Approximate values from a learned model for known or invented materials (not calculations)

Formula	Symmetry	Functional	Result
NaBaGeTaO6	F-43m	ML-hybrid DFT (HSE06)	clamped-ion dielectric permittivity ε(∞) 4.14
LiSbAl$_{2}$S$_{4}$	#7	ML-DFT (r2SCAN)	r2SCAN-calculated ε$_{inf}$ 5.69
Cs$_{9}$ScIn$_{2}$Te$_{3}$Se$_{6}$	#12	ML-DFT (r2SCAN)	r2SCAN-calculated ε$_{inf}$ 3.89
CsGeF$_{4}$	#129	ML-r²SCAN+U and HSE06	clamped-ion dielectric permittivity ε(∞) 2.27
Cu$_{3}$Al$_{4}$AsS$_{6}$	#73	ML-DFT (r2SCAN)	r2SCAN-calculated ε$_{inf}$ 6.52
Na$_{3}$YSc$_{2}$Al$_{4}$O$_{12}$	#6	ML-DFT (r2SCAN)	clamped-ion dielectric permittivity ε(∞) 3.42
GeO(SO$_{4}$)	#98	ML-hybrid DFT (HSE06)	clamped-ion dielectric permittivity ε(∞) 2.80
Mg$_{4}$CdSe$_{5}$	#36	ML-DFT (r2SCAN)	clamped-ion dielectric permittivity ε(∞) 4.57